A fitted model's guesses for possibly hypothetical materials (not first-principles results):

Al0.375Ga0.625As0.3125P0.375Sb0.3125/In0.125Al0.875As on In0.3125Ga0.6875As(001) was studied in ML-HSE06 + SOC (remark: this method failed a lab check), where its valence band offset ΔE_v (positive if lower in the second layer) equals 0.5 eV.
the Al₀.₁₈₇₅Ga₀.₈₁₂₅As₀.₆₂₅P₀.₃₇₅/Zn₀.₃₇₅Cd₀.₆₂₅S₀.₆₂₅Se₀.₃₇₅ heterojunction, (001) orientation, at the in-plane lattice constant of GaAs was studied in ML-HSE06 + SOC (remark: this method failed a lab check), where its valence band offset ΔE_v (positive if lower in the second layer) equals 0.9 eV.
Within ML-HSE06 + SOC, the indium arsenide/Si₀.₇₅Ge₀.₂₅ heterojunction, (110) orientation, at the in-plane lattice constant of Ge (remark: this method failed a lab check) is found to have a valence band offset ΔE_v (positive if lower in the second layer) of 0.4 eV.
Within ML-HSE06 + SOC, the ZnS₀.₅₆₂₅Te₀.₄₃₇₅/ZnS₀.₂₅Te₀.₇₅ heterojunction, (110) orientation, at the in-plane lattice constant of InP (remark: this method failed a lab check) is found to have a valence band offset ΔE_v (positive if lower in the second layer) of -0.2 eV.
Al0.125Ga0.875As0.375Sb0.625/MgS0.875Se0.125 on GaP(001) was studied in ML-HSE06 + SOC (remark: this method failed a lab check), where its valence band offset ΔE_v (positive if lower in the second layer) equals 2.5 eV.
the In₀.₀₆₂₅Al₀.₉₃₇₅As₀.₀₆₂₅P₀.₉₃₇₅/gallium arsenide heterojunction, (110) orientation, at the in-plane lattice constant of GaAs was studied in ML-HSE06 + SOC (remark: this method failed a lab check), where its valence band offset ΔE_v (positive if lower in the second layer) equals -0.9 eV.
Within ML-HSE06 + SOC, the Si₀.₃₇₅Ge₀.₆₂₅/Si₀.₀₆₂₅Ge₀.₉₃₇₅ heterojunction, (001) orientation, at the in-plane lattice constant of Ge (remark: this method failed a lab check) is found to have a valence band offset ΔE_v (positive if lower in the second layer) of -0.2 eV.
Within ML-HSE06 + SOC, the AlAs₀.₄₃₇₅P₀.₅₆₂₅/aluminum phosphide heterojunction, (001) orientation, at the in-plane lattice constant of InP (remark: this method failed a lab check) is found to have a valence band offset ΔE_v (positive if lower in the second layer) of 0.1 eV.
Within ML-HSE06 + SOC, In0.3125Ga0.6875As/GaAs0.375Sb0.625 on InP(001) (remark: this method failed a lab check) is found to have a valence band offset ΔE_v (positive if lower in the second layer) of -0.4 eV.
Within ML-HSE06 + SOC, the Mg₀.₀₆₂₅Cd₀.₁₂₅Zn₀.₈₁₂₅O/indium arsenide heterojunction, (10−10) orientation, at the in-plane lattice constant of In₀.₁₂₅Ga₀.₈₇₅N (remark: this method failed a lab check) is found to have a valence band offset ΔE_v (positive if lower in the second layer) of -1.1 eV.
the Al₀.₀₆₂₅Ga₀.₉₃₇₅As₀.₈₁₂₅P₀.₁₈₇₅/aluminum arsenide heterojunction, (001) orientation, at the in-plane lattice constant of In₀.₄₃₇₅Ga₀.₅₆₂₅P was studied in ML-HSE06 + SOC (remark: this method failed a lab check), where its valence band offset ΔE_v (positive if lower in the second layer) equals 0.5 eV.
Within ML-HSE06 + SOC, the In₀.₇₅Al₀.₁₈₇₅Ga₀.₀₆₂₅As/AlAs₀.₂₅Sb₀.₇₅ heterojunction, (001) orientation, at the in-plane lattice constant of In₀.₅₃₅Al₀.₄₆₅As (remark: this method failed a lab check) is found to have a valence band offset ΔE_v (positive if lower in the second layer) of -0.3 eV.
the In₀.₁₈₇₅Al₀.₆₂₅Ga₀.₁₈₇₅As/In₀.₅Al₀.₅P heterojunction, (001) orientation, at the in-plane lattice constant of InP was studied in ML-HSE06 + SOC (remark: this method failed a lab check), where its valence band offset ΔE_v (positive if lower in the second layer) equals 0.3 eV.
Within ML-HSE06 + SOC, the AlAs₀.₃₁₂₅P₀.₆₈₇₅/In₀.₀₆₂₅Al₀.₉₃₇₅As₀.₃₁₂₅P₀.₆₈₇₅ heterojunction, (001) orientation, at the in-plane lattice constant of Zn₀.₆₂₅Cd₀.₃₇₅Se (remark: this method failed a lab check) is found to have a valence band offset ΔE_v (positive if lower in the second layer) of 0.0 eV.
the In₀.₃₁₂₅Ga₀.₆₈₇₅As₀.₁₂₅Sb₀.₈₇₅/Hg₀.₀₆₂₅Zn₀.₉₃₇₅Se heterojunction, (001) orientation, at the in-plane lattice constant of GaAs was studied in ML-HSE06 + SOC (remark: this method failed a lab check), where its valence band offset ΔE_v (positive if lower in the second layer) equals 1.9 eV.
Within ML-HSE06 + SOC, the In₀.₈₇₅Ga₀.₁₂₅P/gallium arsenide heterojunction, (001) orientation, at the in-plane lattice constant of Al₀.₅₆₂₅Ga₀.₄₃₇₅P (remark: this method failed a lab check) is found to have a valence band offset ΔE_v (positive if lower in the second layer) of -0.3 eV.
Within ML-HSE06 + SOC, InAs0.3125P0.6875/AlSb on In0.8125Ga0.1875P(001) (remark: this method failed a lab check) is found to have a valence band offset ΔE_v (positive if lower in the second layer) of -0.7 eV.
Within ML-HSE06 + SOC, the In₀.₃₁₂₅Al₀.₃₁₂₅Ga₀.₃₇₅As₀.₂₅P₀.₇₅/Al₀.₆₈₇₅Ga₀.₃₁₂₅As heterojunction, (001) orientation, at the in-plane lattice constant of GaAs (remark: this method failed a lab check) is found to have a valence band offset ΔE_v (positive if lower in the second layer) of -0.1 eV.
Within ML-HSE06 + SOC, the In₀.₄₃₇₅Al₀.₅₆₂₅As/Al₀.₂₅Ga₀.₇₅Sb heterojunction, (001) orientation, at the in-plane lattice constant of InP (remark: this method failed a lab check) is found to have a valence band offset ΔE_v (positive if lower in the second layer) of -1.1 eV.
the zinc oxide/In₀.₃₇₅Al₀.₅Ga₀.₁₂₅N heterojunction, (0001) orientation, at the in-plane lattice constant of In₀.₂₅Ga₀.₇₅N was studied in ML-HSE06 + SOC (remark: this method failed a lab check), where its valence band offset ΔE_v (positive if lower in the second layer) equals 0.0 eV.
Within ML-HSE06 + SOC, the In₀.₈₁₂₅Al₀.₁₈₇₅Sb/In₀.₈₇₅Al₀.₁₂₅Sb heterojunction, (001) orientation, at the in-plane lattice constant of In₀.₆₂₅Al₀.₃₇₅Sb (remark: this method failed a lab check) is found to have a valence band offset ΔE_v (positive if lower in the second layer) of 0.0 eV.
Within ML-HSE06 + SOC, the In₀.₆₂₅Al₀.₀₆₂₅Ga₀.₃₁₂₅As/AlAs₀.₅Sb₀.₅ heterojunction, (001) orientation, at the in-plane lattice constant of InAs (remark: this method failed a lab check) is found to have a valence band offset ΔE_v (positive if lower in the second layer) of 0.1 eV.
Within ML-HSE06 + SOC, In0.6875Ga0.3125P/AlAs0.5P0.5 on GaAs(110) (remark: this method failed a lab check) is found to have a valence band offset ΔE_v (positive if lower in the second layer) of 0.4 eV.
Within ML-HSE06 + SOC, the Si₀.₈₇₅Ge₀.₁₂₅/Si₀.₄₆₈₇₅Ge₀.₅₃₁₂₅ heterojunction, (110) orientation, at the in-plane lattice constant of Si₀.₇₅Ge₀.₂₅ (remark: this method failed a lab check) is found to have a valence band offset ΔE_v (positive if lower in the second layer) of -0.4 eV.